Approximate values from a learned model for possibly hypothetical materials:

At the ML-r²SCAN level, yttrium aluminum nitride (YAl3N4) (P-4m2, tetragonal) shows a shear modulus of elasticity of 72 GPa. At the ML-r²SCAN level, Ba3(BSe3)2 (P-1, triclinic) shows a bulk modulus B0 of 28.0 GPa. According to ML-r2SCAN+rVV10, a Sr2Ge(001) [Pnma]/PrSF(001) [P4/nmm] junction (remark: this method failed a lab check) has a work of separation W_sep of 0.78 J m⁻². At the ML-r²SCAN level, yttrium gallium aluminum silicide (Y2GaAl4Si3) (P-4m2, tetragonal) shows a shear modulus of elasticity of 25.1 GPa.